Estimated by a model fitted to DFT

Task: estimate the ML-predicted HSE06 result for a complex of an As atom occupying a Zr site and a Li interstitial in Hf0.5Zr0.5O2 in hafnia's polar orthorhombic form, with Hf and Zr in alternate (001) planes (remark: shallow levels aren't counted).
Answer: 0/-2 transition level relative to the CBM (downward) 1.11 eV

Task: estimate the estimated HSE06 result for an interstitial O atom next to a single Mg atom replacing Hf in baddeleyite-type HfO2 (remark: shallow levels aren't counted).
Answer: energy of the 0/-2 transition below the conduction band bottom 3.96 eV

Task: estimate the ML-predicted HSE06 result for a Co_i interstitial beside arsenic in place of one selenium atom in zinc-blende ZnSe (remark: shallow levels aren't counted).
Answer: transition level below conduction band (+2/+1) 2.28 eV

Task: estimate the surrogate HSE06 result for Ta at a site normally held by Zr immediately neighbouring Li at a site normally held by Zr in monoclinic ZrO2 (P21/c) (remark: shallow levels aren't counted).
Answer: E_C − ε(-2/-3) 0.03 eV